However they are worded, all statements below give machine-learned estimates of the named method's results, not calculations or measurements. Some random noise has been added.

If you need the interface segregation energy (referenced to the dopant inside the semiconductor, negative if the best interface site attracts it) for substitutional B on the Si site at the junction of Pt$_{2}$Ge and Si(111) (remark: an idealized interface), ML-r2SCAN gives about -0.1 eV.
The segregation energy per dopant atom for a substitutional Be atom placed at the ScIr-on-Si(110) interface (remark: an idealized interface), according to ML-r2SCAN, is -1.2 eV.
The E_b for neutral defects (positive if bound) obtained with ML-HSE06 for O on Ge's site next to interstitial Al in zinc-blende SiGe (F-43m, an ordered alloy) is 3.80 eV.
Based on ML-HSE06, the pair binding energy (neutral charge states, negative if unbound) for Se at a site normally held by S and a single Mn adatom side by side in 1L-MoS$_{2}$ is estimated at about 0.3 eV.
Note that the ML-HSE06 binding energy of the complex (neutral defects, > 0 is attractive) for a substitutional calcium dopant neighboring carbon in an interstitial position (Ca_Ge–C_i) in germanium (Ge) is 2.25 eV.
In the ML-r2SCAN description of Zr$_{2}$Si on Si(111) with the Mn_i defect at the interface (remark: an idealized interface), the interfacial dopant segregation energy is about -1.6 eV.
